ML estimates for possibly hypothetical materials (not first-principles results).

Q: What does ML-r2SCAN+rVV10 give for Sb2B3N3Te2S (space group P321)?
A: The hole mass is 0.35 m_e.

Q: What does ML-DFT-r2SCAN give for amorphous Si45Ca36Al19 oxynitride with 39% N (remark: a learned potential made the glass)?
A: The static dielectric constant is 10.2.

Q: What does ML-r2SCAN+rVV10 give for melt-quenched amorphous In$_{2}$O$_{3}$ (remark: a learned potential made the glass)?
A: The density is 6.90 g/cm³.

Task: estimate the ML-DFT-r2SCAN result for Ba$_{5}$TiPdO$_{10}$ (space group Imma, orthorhombic).
Answer: static permittivity 28.8

Q: What does ML-r2SCAN+rVV10 give for Tl3Ce3US8 (space group R-3m, #166)?
A: The hole mass is 22.2 m_e.

Task: estimate the ML-r2SCAN+rVV10 result for hexagonal YSi$_{2}$(10-11) on top of Li$_{3}$Sb(110), coincidence cell 3 (remark: this method failed a lab check).
Answer: work of separation 0.89 J/m²

Task: estimate the ML-DFT (LDA) result for Sr3Au4Zn2 (space group P1).
Answer: estimated band gap 0.00 eV

Q: What does ML-DFT-r2SCAN give for the (130) surface of Ti3ZnB4 (space group Pmmm)?
A: The work function is 4.33 eV.